Approximate values from a learned model for possibly hypothetical materials (not calculations):

crystal & symmetry & case & theory & remark & result \\
\hline
Pd3B on AlAs(110) & - & - & ML-r2SCAN & - & energy per unit interface area 0.34 J/m^2 \\
trigonal Ag₃Ge₂Bi₇Te₂₂Pb₈ & P3m1, trigonal & - & ML-r²SCAN+rVV10 & - & shear modulus G 18.9 GPa \\
amorphous Co71Al16Ge13 oxide & - & - & ML-r2SCAN & a learned potential made the glass & zero-frequency dielectric constant 11.6 \\
amorphous Sb40Bi22Se38 & - & - & ML-r2SCAN & a learned potential made the glass & zero-frequency dielectric constant 38.8 \\
CdSe₀.₁₂₅S₀.₈₇₅/InAs heterojunction, pseudomorphic on GaSb(110) & - & - & ML-HSE06 with spin–orbit coupling & this method failed a lab check & band offset VBM(CdS₀.₈₇₅Se₀.₁₂₅) − VBM(InAs) -1.14 eV \\
orthorhombic La₁₀Tb₆Ni₄Ir₆Au₇ & Immm, orthorhombic & - & ML-r2SCAN & - & shear modulus G 24.7 GPa \\
Ir(111) on MgTiO3(10−14) (ilmenite structure) & - & - & ML-r²SCAN+rVV10 & this method failed a lab check & work of separation (WoS) 1.20 J/m^2 \\
K2AuVTe4 & Fddd & - & ML-r2SCAN & - & electronic dielectric permittivity εel (r2SCAN meta-GGA) 8.1 \\
orthorhombic LaNiOs (010) surface & Imma, orthorhombic & - & ML-r2SCAN & - & surface energy 1.46 J/m^2 \\
a-HfO₂ with a W₃Ca overlayer & - & - & ML-r2SCAN & a learned potential made the glass; this method failed a lab check & eWF 3.27 eV \\
tetragonal ordered ZnSnSb₁.₅P₀.₅ & P4̄, tetragonal & - & ML-r²SCAN+rVV10 & - & estimated Eg 0.13 eV \\
Zr3Si2 on GaN(000-1) & - & - & ML-r2SCAN & - & energy per unit interface area 0.02 J/m^2 \\
orthorhombic Y₂BeCu₂Ir₇ & Pnnn, orthorhombic & - & ML-r2SCAN & - & unscreened plasma frequency 3.21 eV \\
monoclinic GaAlS₃ & Cc, monoclinic & - & ML-r2SCAN & - & electronic contribution to the dielectric constant 4.97 \\
amorphous 65ZnO–23SiO₂–12WO₃ (mol%) & - & - & ML-r²SCAN with HSE06's shift & a learned potential made the glass; this method failed a lab check & estimated optical band gap Eg from the Tauc plot 3.95 eV \\
Pm-3m MgAg(110) on F-43m BN(110) & - & - & ML-r²SCAN+rVV10 with HSE06 band edges & this method failed a lab check & Schottky barrier Φn 2.42 eV \\
Sb on BeTe(110) & - & - & ML-r2SCAN & - & energy per unit interface area 0.65 J/m^2 \\
tetragonal CuBSe₂(101)/rhombohedral BiFeO₃(112̄0) junction & - & - & ML-r²SCAN+rVV10 & this method failed a lab check & work of interfacial separation 1.20 J/m^2 \\
monoclinic Sc₂NiCu & P2₁/m, monoclinic & - & ML-r2SCAN & - & resistivity ρ at 300 K 26.9 μΩ-cm \\
triclinic Mg₆CrMoO₁₂ & P1, triclinic & - & ML-r²SCAN+U and HSE06 & - & static dielectric constant κ 17.2 \\
hexagonal SrRh₄B (202̄1) surface & P6/mmm, hexagonal & - & ML-RPBE & - & N adsorption energy (RPBE) -0.74 eV \\
AgBiSe2 & Pnma & - & ML-r2SCAN & - & estimated Eg 1.02 eV \\
Zr5NiBi3 & P63/mcm & (10-10) surface & an ML model of the study of adsorption in HSE06+D4 (starting from r²SCAN's structures) & - & E_ads(S) from HSE06+D4 -3.27 eV \\
amorphous Fe78Mo22 oxide & - & - & ML-r2SCAN & a learned potential made the glass & zero-frequency dielectric constant 15.7 \\